Formula & Symmetry & Method & ΔH_f [eV atom⁻¹] \\
\hline
WY2Zn4O8F4 & No. 164 & ML-r²SCAN+rVV10 & -2.74 \\
NbRuSrBaO6 & No. 70 & ML-r2SCAN & -2.67 \\
In2Mg4SbN3 & No. 7 & ML-HSE06 & -0.47 \\
Zn3GaAsSe3O4 & P213 & ML-r²SCAN+rVV10 & -1.16 \\
Ga2Ni4SrHf & No. 166 & ML-r2SCAN & -0.42 \\
AgSeO4 & C2/c & ML-r2SCAN & -0.47 \\
Cu4ZrHfLi4S8 & No. 9 & ML-r2SCAN & -1.18 \\
RuCr3ScCaO12 & No. 25 & ML-r²SCAN+U & -2.19 \\
ZrBi2CaO6 & No. 146 & ML-r2SCAN & -2.38 \\
SnAgVYTe5 & No. 4 & ML-HSE06+D3 & -0.67 \\
Au5Ag4Cu3Ga2Sc2 & No. 225 & ML-r2SCAN & -0.26 \\
InVSe3 & P21/m & ML-r2SCAN & -0.76 \\
Zr2Sc4Ta3Si8Mo3N4 & No. 59 & ML-r2SCAN & -1.08 \\
AuCu2Cs9Cl10 & No. 1 & ML-r²SCAN+rVV10 & -1.83 \\
TaNbPtRu & P4mm & ML-r2SCAN & -0.48 \\
Rb4P2O7 & No. 194 & ML-r2SCAN & -2.44 \\
ScMgSb & P4/nmm & ML-r²SCAN+rVV10 & -0.67 \\
Au3CoZn15Mn2 & No. 123 & ML-r2SCAN & -0.11 \\
Ag2Pd4Ni & No. 65 & ML-r2SCAN & 0.00 \\
BeRu2Sc2 & No. 15 & ML-r2SCAN & -0.40 \\
Sn2TeS6 & P-31m & ML-r²SCAN+rVV10 & -0.31 \\
ReAg3K2O6 & No. 12 & ML-HSE06 & -1.04 \\
Fe8Zn4Sc3Si6 & No. 127 & ML-r2SCAN & -0.33 \\
TlBi3 & R-3m & ML-r²SCAN+rVV10 & 0.05 \\